Machine-learning estimates for known or invented materials

According to ML-DFT-HSE06, Rh3Se2 (Ibam) has a predicted band gap of 0.00 eV.

At the ML-DFT-r2SCAN level, Y2In3Fe3Hg9Ru9 (P6/mmm) shows a bare plasma frequency ω_pl of 2.85 eV.

According to ML-r2SCAN+rVV10, a (001)-oriented surface of Ba3ZrMoP2O13 (P-1) has a γ_surf of 0.57 J m⁻².

According to ML-DFT-r2SCAN, the interface between Ni4B3 and Si(110), with interfacial B has an interface energy E_int of 0.65 J m⁻².

According to ML-r2SCAN+rVV10, CoFeSc2GaO7 (Pmma) (calculated at 300 K) has a lattice thermal conductivity without isotope scattering of 10.6 W/m·K.

According to ML-r2SCAN+rVV10 with HSE06 band edges, P-4m2 AlInAs2(100) [zincblende (110)] on C2221 Y3TaO7(100) has a valence band offset E_v(AlInAs2) − E_v(Y3TaO7) of 2.56 eV.

According to ML-r2SCAN with HSE06 band edges, a Cl substitutional on O in Ag2In2O3S (C2) (remark: further charges may be stable) has an E(+/0) - E_VBM of 0.94 eV.

At the ML-DFT-r2SCAN level, K2Sr2ThAlSbO9 (P-1) shows a m_h of 3.6 m_0.

At the ML-r2SCAN+rVV10 level, Np2H2I3Cl (P3m1) shows a predicted band gap of 1.36 eV.

At the ML-r2SCAN+rVV10 level, PdPaI4 (C2/m) shows an E_form of -0.87 eV/atom.

According to ML-DFT-r2SCAN, SmNi3Ge3 (I4/mmm) has a compression modulus of 133 GPa.

At the ML-DFT-r2SCAN level, a (011)-oriented surface of TiTa2Mo (Immm) shows a vacuum work function of 3.76 eV.

According to ML-HSEsol, FeAl2F9 (P-3m1) has an E_form of -3.38 eV/atom.

At the ML-DFT-r2SCAN level, MnThN2 (Pna21) shows an electron band mass of 1.09 m_0.

According to ML-DFT-r2SCAN, glassy 88SiO2–12TiO2 (mol%) (remark: a learned potential made the glass) has an energy of formation of -2.94 eV/atom.

At the ML-r2SCAN+rVV10 level, C15H18O3S2 (Cc) shows an E_form of -0.15 eV/atom.